Q: What does ML-DFT-r2SCAN give for a neutral N monovacancy in tetragonal Hf9Mn3NbN11 [P4/nmm] (N-rich)?
A: The ΔEf is 1.5 eV.

Task: estimate the ML-DFT-r2SCAN result for a neutral O vacancy in La7Ga(SbO4)8 [C2/m] (O-rich).
Answer: ΔEf 3.2 eV